Approximate values from a learned model for real and hypothetical materials (not calculations).

ML-DFT-r2SCAN predicts that Hf₃Cr₃SiGe₄Ru₃ (P6̄m2, No. 187) has a plasma frequency of 1.90 eV.
ML-r2SCAN+rVV10 gives the (121) surface plane of ErSeO₃Cl (Pnma, No. 62) (remark: 4f levels left out) an ionization energy of 7.09 eV.
ML-HSEsol gives Rh₁₆Sn₈Sr₇Mo (I4̄, No. 82) a formation energy of -0.54 eV/atom.
ML-DFT-HSE06 gives Dy₆Pr₁₇BiO₃₆ (P1, No. 1) (remark: 4f levels left out) a predicted band gap of 4.32 eV.
ML-HSE06+SOC predicts that In0.625Ga0.375As0.6875P0.3125/Hg0.625Zn0.375S0.75Te0.25 on InP(001) (remark: this method failed a lab check) has an electron barrier from the first layer into the second of -0.36 eV.
ML-DFT-r2SCAN predicts that a neutral O vacancy in Na3Li9Mg2O8 (P1) (O-rich) has a formation energy of 6.48 eV.
ML-r2SCAN with hybrid band edges predicts that amorphous Al₀.₅Pb₀.₅O₀.₃₉N₀.₉₁ on Ge₇Sn (remark: a learned potential made the glass; this method failed a lab check) has an electron barrier of 1.29 eV.
ML-r2SCAN+U gives Cs2TlLuO4 (I-4) a hole mass of 4.1 m_e.
ML-DFT-r2SCAN predicts that the (101̄0) surface plane of Cs₃As₂I₉ (P3̄m1, No. 164) has a surface energy of 0.10 J/m2.
ML-DFT-HSE06 gives aluminum substituting for hafnium in HfCa₆O₈ (Fm3̄m, No. 225) (remark: further charges may be stable) a transition level above valence band (0/-1) of 1.10 eV.
ML-DFT-HSE06 predicts that the (101̄0) surface plane of Th₃ScP₂O₃N (P3m1, No. 156) (from the bulk band edges) has an ionization energy of 4.20 eV.
ML-r2SCAN+rVV10 gives C₂₈H₃₂CdO₉ (P3m1, No. 156) a hole mass of 11.3 m_e.
ML-HSE06+SOC gives the junction between GaAs₀.₅₆₂₅P₀.₄₃₇₅ and GaAs₀.₈₁₂₅Sb₀.₁₈₇₅, strained to GaAs₀.₈₁₂₅Sb₀.₁₈₇₅ (001) (remark: this method failed a lab check) a hole barrier from the first layer into the second of -0.25 eV.
ML-DFT-r2SCAN predicts that the (112̄0) surface plane of YbSi₃NiAu₂ (P3̄m1, No. 164) has a work function of 4.44 eV.
ML-DFT-r2SCAN predicts that KSeF₆ (R3̄m, No. 166) has a mean electron effective mass of 5.6 m_e.
ML-RPBE gives the (110) surface of MnO2 (P42/mnm) an adsorption energy of N by RPBE of 1.89 eV.